Surrogate-model predictions

HfO2 in Pca21, Si on Hf's site next to interstitial Mn
functional: ML-predicted HSE06 hybrid DFT
remark: shallow levels aren't counted
charge-state transition level (−/0) under the CBM: 1.58 eV

Ge (germanium), (Ag_Ge–I_Ge) defect complex
functional: estimated HSE06 hybrid DFT
remark: shallow levels aren't counted
charge-state transition level (−/0) under the CBM: 0.01 eV

zircon (ZrSiO4), (In_Si–Sn_Zr) defect complex
functional: estimated HSE06 hybrid DFT
remark: shallow levels aren't counted
charge-state transition level (−/0) under the CBM: 5.69 eV

bixbyite diindium trioxide in Ia-3, #206, (Mo_In–Mo_In) defect complex
functional: surrogate HSE06 hybrid DFT
remark: shallow levels aren't counted
charge-state transition level (3+/4+) under the CBM: 1.01 eV

GaN (gallium mononitride), (Hf_Ga–Mn_Ga) defect complex
functional: ML-HSE06 hybrid DFT
remark: shallow levels aren't counted
charge-state transition level (0/+) under the CBM: 2 eV

h-boron nitride in P6_3/mmc, #194, (Cl_N–V_B) defect complex
functional: ML-estimated HSE06 hybrid DFT
remark: shallow levels aren't counted
charge-state transition level (0/+) under the CBM: 2.7 eV

4H-SiC in P63mc, O on C's site next to interstitial Cu
functional: ML-estimated HSE06 hybrid DFT
remark: shallow levels aren't counted
charge-state transition level (0/+) under the CBM: 0.41 eV

monoclinic zirconium(IV) oxide in P2_1/c, #14, (Nb_Zr–Ta_Zr) defect complex
functional: ML-HSE06 hybrid DFT
remark: shallow levels aren't counted
charge-state transition level (+/2+) under the CBM: 1.58 eV

MgO (magnesium monoxide), (Al_Mg–Zr_Mg) defect complex
functional: ML-predicted HSE06 hybrid DFT
remark: shallow levels aren't counted
charge-state transition level (+/2+) under the CBM: 1.45 eV

beta-gallium sesquioxide in C2/m, #12, (Al_Ga–Si_O) defect complex
functional: estimated HSE06 hybrid DFT
remark: shallow levels aren't counted
charge-state transition level (2+/4+) under the CBM: 1.95 eV

cubic scandium sesquioxide, (C_Sc–Li_Sc) defect complex
functional: ML-predicted HSE06 hybrid DFT
remark: shallow levels aren't counted
charge-state transition level (5−/3−) under the CBM: 0.38 eV

Si (elemental silicon), (Ge_Si–Pd_Si) defect complex
functional: ML-predicted HSE06 hybrid DFT
remark: shallow levels aren't counted
charge-state transition level (−/0) under the CBM: 0.2 eV

tetragonal strontium titanium trioxide, (Fe_Sr–Mg_Ti) defect complex
functional: surrogate HSE06 hybrid DFT
remark: shallow levels aren't counted
charge-state transition level (+/2+) under the CBM: 3.01 eV

GaAs (gallium monoarsenide), (Ga_As–Mg_Ga) defect complex
functional: surrogate HSE06 hybrid DFT
remark: shallow levels aren't counted
charge-state transition level (2−/−) under the CBM: 0.24 eV

alpha-aluminum(III) oxide in R-3c, #167, (Ti_Al–Cr_i) defect complex
functional: surrogate HSE06 hybrid DFT
remark: shallow levels aren't counted
charge-state transition level (0/+) under the CBM: 3.12 eV